{"formula": "LiAg2US4", "sg": "P2/m", "case": "(10-1) surface", "xc": "ML-r2SCAN+rVV10", "ionization energy [eV]": 5.3}
{"formula": "monolayer arsenene on ZrTe2", "xc": "ML-r2SCAN+rVV10 with HSE06 band edges", "remark": "this method failed a lab check", "electron barrier [eV]": 1.4}
{"formula": "amorphous SiO2/HfO2 with an oxide layer of 75% Lu and 25% V", "xc": "ML-r²SCAN", "remark": "a learned potential made the glass; this method failed a lab check; the HfO2 is largely crystalline", "threshold shift [V]": -0.17}
{"formula": "amorphous CoMn (atomic ratio Co:Mn = 85:15)", "xc": "ML-r²SCAN", "remark": "a learned potential made the glass", "formation energy [eV/atom]": 0.1}